{"compound": "In0.5Ga0.5As0.5P0.5/GaAs heterojunction, (001) orientation, at the in-plane lattice constant of InP", "method": "ML-HSE06 with spin–orbit coupling", "remark": "this method failed a lab check", "hole barrier from the first layer into the second [eV]": -0.3}
{"compound": "Sn0.09375Ge0.90625/Ga0.5625Al0.4375As heterojunction, (001) orientation, at the in-plane lattice constant of Si0.5Ge0.5", "method": "ML-HSE06 with spin–orbit coupling", "remark": "this method failed a lab check", "hole barrier from the first layer into the second [eV]": 1.1}
{"compound": "In0.4375Al0.1875Ga0.375As/GaSb0.25As0.75 heterojunction, (001) orientation, at the in-plane lattice constant of InP", "method": "ML-HSE06 with spin–orbit coupling", "remark": "this method failed a lab check", "hole barrier from the first layer into the second [eV]": -0.4}
{"compound": "Zn0.1875Mg0.8125Se0.625Te0.375/Ga0.8125In0.1875Sb heterojunction, (001) orientation, at the in-plane lattice constant of GaSb", "method": "ML-HSE06 with spin–orbit coupling", "remark": "this method failed a lab check", "hole barrier from the first layer into the second [eV]": -1.7}
{"compound": "ZnSe/In0.3125Al0.4375Ga0.25As heterojunction, (001) orientation, at the in-plane lattice constant of GaAs", "method": "ML-HSE06 with spin–orbit coupling", "remark": "this method failed a lab check", "hole barrier from the first layer into the second [eV]": -0.8}
{"compound": "AlSb/Al0.125Ga0.875As0.25Sb0.75 on GaSb(001)", "method": "ML-HSE06 with spin–orbit coupling", "remark": "this method failed a lab check", "hole barrier from the first layer into the second [eV]": -0.3}
{"compound": "Al0.3125Ga0.6875As/In0.375Al0.125Ga0.5As0.9375Sb0.0625 on Si0.25Ge0.75(001)", "method": "ML-HSE06 with spin–orbit coupling", "remark": "this method failed a lab check", "hole barrier from the first layer into the second [eV]": -0.4}
{"compound": "Hg0.3125Zn0.375Cd0.3125S/Al0.25Ga0.75As on Ge(110)", "method": "ML-HSE06 with spin–orbit coupling", "remark": "this method failed a lab check", "hole barrier from the first layer into the second [eV]": -1.0}
{"compound": "In0.5Ga0.5As/Al0.5625Ga0.4375As0.625Sb0.375 on GaAs(001)", "method": "ML-HSE06 with spin–orbit coupling", "remark": "this method failed a lab check", "hole barrier from the first layer into the second [eV]": -0.1}
{"compound": "AlAs0.125P0.3125Sb0.5625/In0.3125Al0.6875As0.4375Sb0.5625 heterojunction, (001) orientation, at the in-plane lattice constant of InP", "method": "ML-HSE06 with spin–orbit coupling", "remark": "this method failed a lab check", "hole barrier from the first layer into the second [eV]": -0.4}
{"compound": "Ge0.90625Si0.09375/Ge0.65625Si0.34375 heterojunction, (001) orientation, at the in-plane lattice constant of Si0.5Ge0.5", "method": "ML-HSE06 with spin–orbit coupling", "remark": "this method failed a lab check", "hole barrier from the first layer into the second [eV]": 0.3}
{"compound": "Si0.5Ge0.5/Si0.875Ge0.125 on Si0.75Ge0.25(001)", "method": "ML-HSE06 with spin–orbit coupling", "remark": "this method failed a lab check", "hole barrier from the first layer into the second [eV]": 0.3}
{"compound": "Ge0.875Si0.125/Ge0.84375Si0.15625 heterojunction, (001) orientation, at the in-plane lattice constant of Ge", "method": "ML-HSE06 with spin–orbit coupling", "remark": "this method failed a lab check", "hole barrier from the first layer into the second [eV]": 0.0}
{"compound": "InN/AlN heterojunction, (10−10) orientation, at the in-plane lattice constant of GaN", "method": "ML-HSE06 with spin–orbit coupling", "remark": "this method failed a lab check", "hole barrier from the first layer into the second [eV]": 1.3}
{"compound": "In0.125Ga0.875As0.6875P0.3125/Al0.3125In0.6875As heterojunction, (001) orientation, at the in-plane lattice constant of GaAs", "method": "ML-HSE06 with spin–orbit coupling", "remark": "this method failed a lab check", "hole barrier from the first layer into the second [eV]": -0.2}
{"compound": "In0.375Ga0.625As0.125Sb0.875/MgSe0.8125S0.1875 heterojunction, (001) orientation, at the in-plane lattice constant of CdSe0.25Te0.75", "method": "ML-HSE06 with spin–orbit coupling", "remark": "this method failed a lab check", "hole barrier from the first layer into the second [eV]": 2.1}